GaCu4GePt12 (P4/mmm, no. 123); ML-r2SCAN; absorption cross section per unit volume of a small sphere in water from 400 to 700 nm: 14.8 μm²/μm³
Pb3Ag7In2 (I4/mmm); ML-r2SCAN; absorption cross section per unit volume of a small sphere in water from 400 to 700 nm: 13.5 μm²/μm³
VMnCo2 (Fm-3m, no. 225); ML-r2SCAN; absorption cross section per unit volume of a small sphere in water from 400 to 700 nm: 7.10 μm²/μm³
Nb2Ta4W5 (P-1, no. 2); ML-r2SCAN; absorption cross section per unit volume of a small sphere in water from 400 to 700 nm: 12.8 μm²/μm³
Y3Ni7Cu2 (R-3m, no. 166); ML-r2SCAN; absorption cross section per unit volume of a small sphere in water from 400 to 700 nm: 16.6 μm²/μm³
Ni2NbZn (Fm-3m, no. 225); ML-r2SCAN; absorption cross section per unit volume of a small sphere in water from 400 to 700 nm: 9.4 μm²/μm³
Ba3Lu2O7 (I4/mmm, no. 139); ML-r2SCAN; absorption cross section per unit volume of a small sphere in water from 400 to 700 nm: 13.2 μm²/μm³
ordered MoAs0.5P0.5 (Imm2, no. 44); ML-r2SCAN; absorption cross section per unit volume of a small sphere in water from 400 to 700 nm: 10.0 μm²/μm³